Calculated results with some random noise added

approximate r2SCAN predicts that Au migration by the interstitial mechanism in Al2O3 (C2/m) (θ-phase, charge -1) (remark: In r2SCAN a form with the displaced host atom further from the guest, or the host further rearranged, lies up to 0.5 eV below the lowest compact form) has an E_m along [0 1 0] of 0.95 eV. approximate r2SCAN gives Al_{i} migration in hexagonal carborundum (SiC) (No. 186) (4H, q=+3) a 2D migration barrier in the (0 0 1) plane of 2.71 eV. approximate r2SCAN gives Pd_{i} migration in hexagonal gallium mononitride (GaN) (No. 186) (wurtzite, q=0) a 2D migration barrier in the (0 0 1) plane of 0.81 eV. approximate r2SCAN gives vacancy-assisted diffusion of substitutional W on Ti sites in tetragonal titanium(IV) oxide (TiO2) (No. 141) (anatase, q=-2) an E_m along [1 0 0] of 2.52 eV.